In place of calculations or measurements, all entries below give a machine-learned model's estimate of what the named method would yield. Some random noise has been added.

Going by estimated r2SCAN, the segregation energy (energy change on moving the dopant from inside the semiconductor to its most stable interface site) for Ga at a site normally held by Ge at the Ge(001) face beneath a layer of amorphous Lu2O3 (remark: an idealized interface; a learned potential made the glass) should be about -0.6 eV.
In the case of a pair of adjacent defects in Si (Fd-3m) comprising an extra O atom between lattice sites and a substitutional Na atom, the defect-pair binding energy (all species neutral, positive for attraction) from estimated HSE06 is about 1.7 eV.
If estimated HSE06 is used for the 1NN complex of substitutional Zr on the Sn site with substitutional Sc on the Sn site in litharge-type SnO, the resulting neutral-pair binding energy is -0.15 eV.
For a system consisting of the Zn(0001)/C-ended tungsten carbide-type WC(0001) junction incorporating 9.8e14 atoms/cm² of N (remark: not checked against measurements), the estimated r2SCAN relaxed work of adhesion is 1.1 J/m².
Going by estimated r2SCAN, the work of separation (relaxed separated slabs minus the joined interface, per unit area, with the impurity on its preferred side) for the Ga(010)/FeB-type TiSi(001) junction incorporating N at a dose of 7.6e14 cm^-2 (remark: not checked against measurements) should be 1.1 J/m².
The estimated HSE06 value of the neutral binding energy (referenced to the two isolated neutral defects, positive if pairing is favoured) for the H_i defect immediately neighbouring Ca on the Si sublattice in SiGe, ordered as zinc blende (the real alloy is random) is 2.10 eV.
